Surrogate-model predictions

crystal, theory, remark, result
hexagonal MoSe2(0001) on top of cubic CeO2(111), ML-predicted r2SCAN+rVV10, -, interface separation energy 0.4 J/m²
bcc Ta(110) on top of rhombohedral MgCN2(11-20), ML-predicted r2SCAN+rVV10, this method failed a lab check: work of separation, interface separation energy 1.5 J/m²
orthorhombic Ag2SO4(001) on top of trigonal Pd3P2S8(0001), ML-predicted r2SCAN+rVV10, -, interface separation energy 0.3 J/m²
AgMg(110) on Mo-ended Mo2B(001) (CuAl2 structure), ML-predicted r2SCAN+rVV10, "this method has passed no lab check, and failed one on pairs that react", work of interfacial separation per unit area 3 J/m²
cubic CsH(100) on top of orthorhombic CuSbS2(001), ML-predicted r2SCAN+rVV10, -, interface separation energy 0.5 J/m²
cubic ScPd3(100) on top of cubic AlP(110), ML-predicted r2SCAN+rVV10, this method failed a lab check: work of separation, interface separation energy 2.2 J/m²
Mo(110) on top of HfSi2(101), ML-predicted r2SCAN+rVV10, "this method has passed no lab check, and failed one on pairs that react", work of interfacial separation per unit area 3.9 J/m²
SiC(110) (F-43m) on top of spinel ZnRh2O4(110), ML-predicted r2SCAN+rVV10, -, interface separation energy 3.5 J/m²
Pm-3m Ti3InN(100) on I-42m Cu2ZnSiTe4(001), ML-predicted r2SCAN+rVV10, this method failed a lab check: work of separation, interface separation energy 2.5 J/m²
tetragonal HfSiS(001) on top of trigonal Pr2O2S(0001), ML-predicted r2SCAN+rVV10, this method failed a lab check: work of separation, interface separation energy 0.6 J/m²
trigonal HfTe2(0001) on top of C15 YNi2(111), ML-predicted r2SCAN+rVV10, -, interface separation energy 1.7 J/m²
I4/m Ga2Te5(100) on P-421m BaS3(101), ML-predicted r2SCAN+rVV10, -, interface separation energy 0.4 J/m²
tetragonal TaTe4(100) on top of tetragonal Na2HgO2(110), ML-predicted r2SCAN+rVV10, this method failed a lab check: work of separation, interface separation energy 0.3 J/m²
tetragonal LuPO4(100) on top of orthorhombic Ag2GeS3(010), ML-predicted r2SCAN+rVV10, -, interface separation energy 0.3 J/m²
tetragonal TaO2(110) on top of hexagonal WC(10-10), ML-predicted r2SCAN+rVV10, -, interface separation energy 2.9 J/m²
P63/mmc Re(10-10) on Pnma BaCO3(100), ML-predicted r2SCAN+rVV10, this method failed a lab check: work of separation, interface separation energy 1.1 J/m²
tetragonal BaHI(001) on top of hexagonal MoSe2(0001), ML-predicted r2SCAN+rVV10, -, interface separation energy 0.2 J/m²
Pm-3n W(111) on P-3m1 SrZn2P2(0001), ML-predicted r2SCAN+rVV10, this method failed a lab check: work of separation, interface separation energy 3.4 J/m²
cubic TiC(100) on top of tetragonal HfO2(001), ML-predicted r2SCAN+rVV10, this method failed a lab check: work of separation, interface separation energy 1.9 J/m²
P4/nmm ThOS(001) on Pnnm CaCl2(010), ML-predicted r2SCAN+rVV10, -, interface separation energy 0.7 J/m²
I-42d AgAlTe2(101) on Pbcn MgNb2O6(100), ML-predicted r2SCAN+rVV10, -, interface separation energy 0.6 J/m²
rhombohedral Ba3As2O8(01-12) on top of orthorhombic PtO2(010), ML-predicted r2SCAN+rVV10, -, interface separation energy 1.1 J/m²
R-3m SrSn2As2(0001) on P6/mmm ThNi2(0001), ML-predicted r2SCAN+rVV10, -, interface separation energy 2.3 J/m²
Pm-3m SrTl(110) on Fm-3m BaO(100), ML-predicted r2SCAN+rVV10, this method failed a lab check: work of separation, interface separation energy 0.7 J/m²